# Surrogate-model predictions for materials that may not exist (not simulated directly)

When a V_S center in monoclinic Zn₃SeS₂ (Cc) (at the chemical potential limit most favorable to the defect) is calculated with ML-r²SCAN with HSE06 band edges (remark: further charges may be stable), the formation energy for E_F in the middle of the band gap is 2.07 eV.
We ran ML-r²SCAN with HSE06 band edges on interstitial H in La2Zr2O7 (Fd-3m) (in the growth that favours it most) (remark: further charges may be stable) and found that its formation energy for E_F in the middle of the band gap is 0.83 eV.
We ran ML-r²SCAN with HSE06 band edges on Mg on Zn's site in ZnBe3Se4 (P-43m) (in the growth that favours it most) (remark: further charges may be stable) and found that its formation energy for E_F in the middle of the band gap is 0.31 eV.
When a V_O center in rhombohedral LaLiO₂ (R-3m) (at the chemical potential limit most favorable to the defect) is calculated with ML-r²SCAN+rVV10 with HSE06 band edges (remark: further charges may be stable), the formation energy for E_F in the middle of the band gap is -0.92 eV.